ML-r2SCAN predicts that the interchange of one Ir atom and one Si atom in SmIrSi3 (No. 38) (charge: 0) has an energy to exchange two nearby atoms of 1.53 eV.
ML-r²SCAN+rVV10 with HSE06 band edges gives Immm LiC(101) on Fm-3m ZrO2(111) a valence offset (film less substrate) of 0.46 eV.
an ML model of a learned potential predicts that glassy Si26.6Sc9.5Y1.9O45.2N16.7 has a density of 2.97 g/cm³.
ML-r²SCAN+rVV10 predicts that CaCuAsS4 (I-4) (remark: without LO-TO splitting) has a highest zone-center phonon frequency of 395 cm⁻¹.
ML-r2SCAN predicts that ScSe on GaAs(001) has an interface energy of 0.09 J/m².
ML-HSE06 predicts that C6H14Ge3Mo2O6 (P21212) has an estimated band gap of 3.95 eV.
ML-r²SCAN+rVV10 predicts that glassy silicon-nitrogen-oxygen-hydrogen (33 at.% Si, 26 at.% N, 17 at.% O and 24 at.% H, ρ = 2.798 g/cm³) (remark: a learned potential made the glass) has a Young's modulus of 178 GPa.
ML-r²SCAN+rVV10 predicts that CoAl(110) on MoN(0001) (δ-MoN structure) (remark: this method failed a lab check) has a work of separation of 3.42 J/m².
ML-r2SCAN predicts that Ti3Pt on AlGaN2(000-1) has an interface energy of -0.85 J/m².
ML-r2SCAN gives La2Co9B6 (No. 191) a plasma frequency of 2.81 eV.
ML-r²SCAN+rVV10 predicts that cubic ZnS(110) on an orthorhombic PtF4(010) substrate (remark: this method failed a lab check) has a work of separation of 1.09 J/m².
ML-HSE06 gives BaMn2F6 (No. 162) an estimated band gap of 4.57 eV.
ML-r2SCAN predicts that Nd2InO (No. 129) has a shear modulus of 26.1 GPa.
ML-r²SCAN+rVV10 gives tetragonal CdZnTe2(100) [zincblende (110)] on a trigonal Co2AlSi2(0001) substrate (remark: this method failed a lab check) a work of separation of 0.95 J/m².
ML-r²SCAN+rVV10 predicts that orthorhombic SrHfO3(010) on a SiO2(101) [I-42d] substrate, coincidence cell 3 (remark: this method failed a lab check) has a work of separation of 2.31 J/m².
ML-HSE06 + spin-orbit coupling gives InAs0.9375P0.0625/In0.625Al0.375As on AlP0.6875Sb0.3125(001) (remark: this method failed a lab check) an electron barrier from the first layer into the second of 0.53 eV.